Estimated by a model fitted to DFT

At the ML-predicted r2SCAN+rVV10 level, Im-3m Ta(110) on top of P-1 Ca2V2O7(101) (remark: this method failed a lab check: work of separation) shows an ideal work of separation (W_sep) of 1.57 J m⁻².
At the ML-predicted r2SCAN+rVV10 level, I4/mcm Zr2Si(101) on top of P63/mmc Mg(10-10) shows an ideal work of separation (W_sep) of 1.95 J m⁻².
At the ML-predicted r2SCAN+rVV10 level, Ibam V6Si5(110) on top of Pm-3m AuZn(110) shows an ideal work of separation (W_sep) of 2.69 J m⁻².
At the ML-predicted r2SCAN+rVV10 level, Cmcm ZrSi(111) on top of P6/mmm LaZn5(10-10) shows an ideal work of separation (W_sep) of 2.38 J m⁻².
At the ML-predicted r2SCAN+rVV10 level, Im-3m Ta(100) on top of Pnma BaBr2(100) (remark: this method failed a lab check: work of separation) shows an ideal work of separation (W_sep) of 0.74 J m⁻².
According to ML-predicted r2SCAN+rVV10, La(111) in contact with cubic perovskite-structured SrMoO3(110) (remark: this method has passed no lab check, and failed one on pairs that react) has a separation work of 2.57 J m⁻².
At the ML-predicted r2SCAN+rVV10 level, P42/mnm TaO2(100) on top of P-62m Pd2Si(11-21) shows an ideal work of separation (W_sep) of 1.3 J m⁻².
At the ML-predicted r2SCAN+rVV10 level, P42/mnm ZnF2(100) on Pm-3m Ca3PN(100) shows an ideal work of separation (W_sep) of 2.05 J m⁻².